Approximate values: calculated results with some random noise added.

Applied to GaSe/HfSSe bilayer (remark: this method failed a lab check: barrier for holes), approximate r²SCAN+rVV10 with HSE06 band edges gives the barrier height for holes going from HfSSe to GaSe as 0.24 eV.
Within the approximate r²SCAN+rVV10 with HSE06 band edges approximation, the barrier height for holes going from SnS to GeI2 for GeI2/SnS bilayer (remark: this method failed a lab check: barrier for holes) takes the value about 1.05 eV.
Within the approximate r²SCAN+rVV10 with HSE06 band edges approximation, the barrier height for holes going from WSe2 to WSTe for WSTe on WSe2 (remark: this method failed a lab check: barrier for holes) takes the value about -0.6 eV.
Turning to MoSeS on MoSSe (remark: this method failed a lab check: barrier for holes), the approximate r²SCAN+rVV10 with HSE06 band edges barrier height for holes going from MoSSe to MoSeS amounts to about 1.2 eV.
Approximate r²SCAN+rVV10 with HSE06 band edges | YOBr/CdBr2 bilayer (remark: this method failed a lab check: barrier for holes) | barrier height for holes going from CdBr2 to YOBr | about 0.3 eV
We consider In2Se3-tet/WTe2 bilayer (remark: this method failed a lab check: barrier for holes), for which the approximate r²SCAN+rVV10 with HSE06 band edges barrier height for holes going from WTe2 to In2Se3-tet is about 0.76 eV.
For the barrier height for holes going from WTeS to PtSSe for PtSSe on WTeS (remark: this method failed a lab check: barrier for holes), the approximate r²SCAN+rVV10 with HSE06 band edges value is about 0.46 eV.
The entry for PtS2/MoO3 bilayer (remark: unreliable, as it has next to no gap; this method failed a lab check: barrier for holes) records the approximate r²SCAN+rVV10 with HSE06 band edges barrier height for holes going from MoO3 to PtS2 as about -2.25 eV.
For the barrier height for holes going from PtTeSe to HfSe2 of HfSe2 on PtTeSe (remark: this method failed a lab check: barrier for holes), approximate r²SCAN+rVV10 with HSE06 band edges yields 0.40 eV.
For Ca(OH)2/Mo0.25W0.75Te2 bilayer (remark: this method failed a lab check: barrier for holes), the barrier height for holes going from Mo0.25W0.75Te2 to Ca(OH)2 expected from approximate r²SCAN+rVV10 with HSE06 band edges is about 1.20 eV.
Applied to HfSe3/HfSe2 bilayer (remark: this method failed a lab check: barrier for holes), approximate r²SCAN+rVV10 with HSE06 band edges gives the barrier height for holes going from HfSe2 to HfSe3 as -0.6 eV.
Going by approximate r²SCAN+rVV10 with HSE06 band edges, the barrier height for holes going from In2Se3-oct to CaFI for CaFI/In2Se3-oct bilayer (remark: this method failed a lab check: barrier for holes) should be about 0.49 eV.
[approximate r²SCAN+rVV10 with HSE06 band edges] The barrier height for holes going from Mo0.75W0.25Te2 to WSSe for WSSe/Mo0.75W0.25Te2 bilayer (remark: this method failed a lab check: barrier for holes) is about 0.49 eV.
